Machine-learned estimates follow: all values approximate what the named method would give, and none is a calculation or measurement. Some random noise has been added.

Using estimated HSE06, we find that the defect-pair binding energy for a defect pair in WSe2 (P63/mmc) with Mn at a site normally held by W next to the Pt interstitial (remark: all defects neutral) is about 1.4 eV.
Estimated minimum segregation energy (interface minus semiconductor interior, at the most favourable site) for the CoAl/Si(001) interface with a single C atom replacing Si (remark: an idealized interface) (estimated r2SCAN): -0.4 eV.
Within the estimated HSE06 approximation, the pair binding strength (energy by which the neutral pair lies below its separate neutral constituents) for Cl substituting for O in the first coordination shell of the Bi-on-O substitution in In2O3 (Ia-3) takes the value 0.93 eV.
What does estimated r2SCAN give for the best-site segregation energy of Zr at an interstitial site at the Ge(001) face beneath a layer of Bi (remark: an idealized interface)? about -0.74 eV.
According to estimated r2SCAN, the solute segregation energy (energy with the dopant at its preferred interface site less that with it in the semiconductor) for substitutional C at the junction of V3B2 and Si(111) (remark: an idealized interface) equals -0.79 eV.
Estimated r2SCAN | the YPt2/Si(001) interface with Sn occupying one Si site (remark: an idealized interface) | segregation energy (dopant energy at the best interface site minus that inside the semiconductor) | -0.6 eV
The estimated r2SCAN+rVV10 result for the relaxed separation work of a layer of Rh(001) on a substrate of orthorhombic perovskite-type LaScO3(100) with Ti at 1 monolayer coverage sandwiched between them (remark: this method failed a lab check: a work of adhesion's change between two substrates) is 2.5 J/m².
For a complex of substitutional Cd on the Zn site and the Si-on-S substitution at nearest-neighbour separation in ZnS (F-43m), we find the estimated HSE06 binding energy (neutral pair relative to its separate neutral parts, positive if bound) to be 0.5 eV.
As for W at an interstitial site and In at a site normally held by La side by side in hexagonal La2O3 (remark: all defects neutral), the defect-pair binding energy with estimated HSE06 comes out at 2.1 eV.
If you need the relaxed work of separation (impurity left on the energetically preferred surface) for Tl(0001) on TaC(001) (rock salt structure) with N impurities at 3.0e14 cm⁻² trapped beneath the film (remark: not checked against measurements), estimated r2SCAN gives 0.7 J/m2.
According to estimated r2SCAN, the interface segregation energy for the Mg-on-Si substitution at the interface between amorphous ScTaO4 and Si(001) (remark: an idealized interface; a learned potential made the glass) equals -3.67 eV.
Using estimated r2SCAN, we find that the interface segregation energy (lowest-energy interface site minus semiconductor bulk site) for an interstitial Mo atom located at the Si(001)/WSi2 boundary (remark: an idealized interface) is -2.8 eV.
System: the interface between W(110) and MoN(10-11) (δ-MoN structure) containing 11.6 atoms/nm² of Cl (remark: not checked against measurements); functional: estimated r2SCAN; relaxed separation work (lower of the values for leaving the impurity on the film or on the substrate): 1.18 J/m2.
According to estimated HSE06, the binding energy (cost of moving the two defects far apart, all species neutral) for interstitial Ag and Ti substituting for Si in adjacent positions in the Si (Fd-3m) lattice equals 2.67 eV.
What does estimated r2SCAN give for the interfacial segregation energy (energy at the preferred interface site, taking the semiconductor interior as zero) of Bi substituting for Si placed at the amorphous SiO1.22N0.52-on-SiGe(001) interface (remark: an idealized interface; a learned potential made the glass)? -1.36 eV.
Q: What is the estimated r2SCAN segregation energy (dopant energy at the best interface site minus that inside the semiconductor) for the N interstitial in the interfacial region of Cu (fcc)/Si(111) (remark: an idealized interface)? A: -1.3 eV.
The value we adopt for the estimated HSE06 defect binding energy (pair and separate parts all uncharged, positive means bound) of the nearest-neighbour configuration of one P atom in place of a host Sn atom and an extra Pd atom between lattice sites in SnO2 is 2.5 eV.
Question: For Hf occupying one W site paired with one Se atom in place of a host S atom at nearest-neighbour distance in monolayer WS2 (remark: all defects neutral), what is the defect-defect binding energy in estimated HSE06? Answer: about 0.4 eV.
